Estimates, from a fitted model

Each compound, then its ML-estimated volume per atom [Å³/atom]
AgH2C2O2N2Cl: 12.9
Sn2SbSSeI3 (Cmcm): 33
Sr2BiAsO6: 15.9
K3Ag5S: 27
C4H8F2CdO2: 9.6
Ba2H6Te4O4F (C2): 18.1
HoV2P2: 15.8
TlB5S4Cl4: 22